Compound & Space group & System & Theory & Remark & Result \\
\hline
Cu$_5$In & Cmmm & - & ML-r2SCAN meta-GGA & - & volume-normalised absorption cross-section of a small spherical particle in water over 400–700 nm 26.9 μm²/μm³ \\
YBiSe$_3$ & R$\bar{3}$ & - & ML-r2SCAN+rVV10 shifted to the HSE06 gap & - & RI (long-wavelength limit) 3.08 \\
CuZnSn2K4 & I-42m & Ge on Cu's site, in the growth that favours it most & ML-r2SCAN with HSE06 band edges & further charges may be stable & charge-state 0 formation energy (E$_F$ at the VB maximum) 0.85 eV \\
C$_{18}$H$_{18}$N$_2$ & P$\bar{1}$ & - & ML-r2SCAN+rVV10 shifted to the HSE06 gap & - & optical anisotropy Δn (589 nm) 0.49 \\
C$_8$H$_{18}$Cl$_2$B$_2$PtTe$_2$ & P$\bar{1}$ & - & ML-r2SCAN+rVV10 & - & predicted direct band gap with SOC 2.23 eV \\
Mg12In15Co5 & P-62m & - & ML-r2SCAN meta-GGA & - & cohesive energy E$_c$ 2.54 eV per atom \\
Al$_6$V$_6$InGaP$_2$ & Pm$\bar{3}$ & - & ML-r2SCAN meta-GGA & - & speed of sound (longitudinal) 6.97 km/s \\
Rb$_2$U$_3$O$_8$(IO$_3$)$_4$ & P$\bar{1}$ & - & ML-r2SCAN+SOC & - & valence-band spin splitting 0.00 meV \\
SrLiCu$_4$BiSb$_3$ & P1 & - & ML-r2SCAN meta-GGA & - & ρ$_{calc}$ 7.24 g/cm3 \\
VIn$_2$Fe$_5$O$_{10}$ & P$\bar{1}$ & - & ML-r2SCAN+U & - & F$_{vib}$(600 K) -59 meV per atom \\
titanium disilicide (010) (Cmcm) on a monoclinic Co$_2$Al$_9$(101) substrate, lattice match 2 & - & - & ML-r2SCAN+rVV10 & - & Φ(film) − Φ(substrate) 0.17 eV \\
CaGdNb2Tc2N2 & P-3m1 & - & ML-r2SCAN meta-GGA & - & DOS(E$_F$) 0.454 per eV per atom \\
BiRhGeO$_6$ & P$\bar{3}$1c & - & ML-r2SCAN meta-GGA & - & Im ε$_{inter}$ at ħω = 1.25 eV 5.63 \\
Ti$_5$CuSn$_3$ & P6$_3$/mcm & - & ML-r2SCAN meta-GGA & - & v$_F$,rms 2.34 ×10⁵ m/s \\
Ca2HfS4 & Cmmm & Ca vacancy, in the growth that favours it most & ML-r2SCAN with HSE06 band edges & further charges may be stable & charge-state -1 formation energy (E$_F$ at the VB maximum) 3.14 eV \\
CsScP$_2$S$_7$ & P$\bar{4}$2$_1$m & - & ML-r2SCAN+rVV10 & - & energy of formation including the spin-orbit interaction -1.04 eV per atom \\